1. Sr2PtSi3Al4 (space group P-4m2): ML-r2SCAN imaginary part of the dielectric function at 633 nm 19.3
2. Li4Zn3CdGa2F18 (space group C2/c): ML-r2SCAN shifted to the HSE06 gap n at 589 nm 1.47
3. Li4Ca(AcO3)2 (space group Pnnm), temp. 300 K: ML-r2SCAN percentage of κ_lat carried by phonon coherences 29.3
4. Ce3AlN (space group Cmcm): ML-r2SCAN imaginary part of the interband dielectric function at 1.5 eV 25.5